Calculated results with some random noise added

β-Si3N4, nearest-neighbor pair of an Al_Si substitution and substitutional Al on the Si sublattice | approximate HSE06 | E_C − ε(0/-1) 5.09 eV
HfO2 (space group Pca21), Ti replacing a Hf atom paired with an O interstitial | approximate HSE06 (remark: Ti_Hf–O_i(-6) may not be converged) | transition level above valence band (-4/-6) 5.32 eV
Sc2O3 (space group Ia-3), O-site N with an adjacent O vacancy in charge state -1, bixbyite | approximate HSE06 | migration enthalpy (in all three dimensions) 2.89 eV
B4 ZnO, magnesium substituting for zinc next to a S_O substitution | approximate HSE06 | fixed-charge binding energy for Mg_Zn(0) + S_O(0) → Mg_Zn–S_O(0) -0.26 eV
zinc-blende GaAs (space group F-43m), O on the As sublattice next to B occupying one Ga site | approximate HSE06 | charge transition level (+1/-1) below the conduction band minimum 0.35 eV
β-Ga2O3 (space group C2/m), Ge_Ga-Sn_Ga complex | approximate HSE06 (remark: at or just beyond a band edge in HSE06) | ε(+2/0) above the valence band maximum 3.87 eV
TaC, interstitially diffusing He, rock-salt | approximate r2SCAN | diffusion barrier (in all three dimensions) 1.07 eV
alpha-quartz SiO2 (space group P3221), nearest-neighbour pair of N at a site normally held by O and the Cu interstitial | approximate HSE06 (remark: the host may rearrange around N_O–Cu_i(-2); the host may rearrange around Cu_i(-1)) | binding energy of the pair in charge state -2 0.59 eV
wurtzite GaN, nearest-neighbour configuration of interstitial H and the In-on-Ga substitution | approximate HSE06 | binding energy of the complex formed via In_Ga(0) + H_i(-1) → In_Ga–H_i(-1) -0.14 eV
bulk 2H-MoS2, F on S's site next to P on S's site | approximate HSE06 | binding energy for E_F pinned at mid-gap 0.34 eV
HfZrO4 (space group Pc), Ta_Hf-H_i pair, an ordered alloy | approximate HSE06 (remark: some electrons of Ta_Hf–H_i(-5) may be the host's own; Ta_Hf–H_i(-5) may not be converged; some electrons of Ta_Hf(-4) may be the host's own) | complex binding energy for total charge -5 0.63 eV
NiSi2, Mo on the Ni site paired with a Ni vacancy, fluorite-type | approximate r2SCAN (remark: In r2SCAN the search met a form with two or more host atoms on other elements' sites, 2.7 eV under the path's top; The r2SCAN search in 96 sites also met a path whose top is at only about 2.5 eV) | migration energy (in all three dimensions) 3.16 eV
zinc-blende ZnTe, Cl on Te's site next to interstitial H | approximate HSE06 | binding energy evaluated at the valence band's top -0.35 eV
zinc-blende CdTe, As_Te-Cl_Te pair | approximate HSE06 | energy released by the reaction As_Te(-1) + Cl_Te(+1) → As_Te–Cl_Te(0) 0.38 eV
wurtzite AlN, complex of B replacing an Al atom and an Y atom occupying an Al site | approximate HSE06 | binding energy with pair and constituents neutral 0.83 eV
zinc-blende ZnSe (space group F-43m), Al on Zn's site next to interstitial H | approximate HSE06 | pair binding energy for a Fermi level at the conduction band's bottom 0.89 eV
hexagonal La2O3, N on the O sublattice adjacent to a single O vacancy | approximate HSE06 (remark: N_O–v_O(+7) has rearranged away from the named sites; N_O–v_O(+7) may not be converged; the host may rearrange around N_O(+5); N_O(+5) may not be converged; a level of N_O–v_O may be missing) | association energy for N_O(+5) + v_O(+2) → N_O–v_O(+7) -1 eV
periclase (MgO), nearest-neighbor pair of a H atom at an interstitial site and the Mg vacancy | approximate HSE06 | binding energy (attraction positive) for v_Mg(-1) + H_i(+1) → v_Mg–H_i(0) 2.26 eV
4H-SiC, Ge-on-Si substitution and Mg substituting for Si on neighbouring sites | approximate HSE06 | energy of the -1/-2 transition below the conduction band bottom 1.8 eV
Pt (space group Fm-3m), diffusing B interstitials, fcc | approximate r2SCAN | diffusion barrier (in all three dimensions) 1.27 eV
ZrO2 (space group P21/c), Co migration by the interstitial mechanism, monoclinic, charge +3, unpaired electrons: 2 | approximate r2SCAN (remark: If the spin changes on the way, to 4 unpaired electrons, the barrier in r2SCAN could be as low as 2.93 eV) | kinetic barrier to long-range diffusion (within the (1 0 0) plane) 3.41 eV
Si2N2O (space group Cmc21), H migration by the interstitial mechanism, orthorhombic, charge +1 | approximate r2SCAN | migration barrier (along [0 0 1]) 1.85 eV
diamond cubic Si, single Zn atom replacing Si with an extra Na atom between lattice sites as its nearest neighbour | approximate HSE06 | neutral complex dissociation energy 1.59 eV
tetragonal SrTiO3, one H atom in an interstitial position directly beside one H atom in an interstitial position | approximate HSE06 (remark: sensitive to the host's soft mode; the perfect host can distort, which the reference lacks; at or just beyond a band edge in HSE06) | transition level above valence band (+2/0) 3.57 eV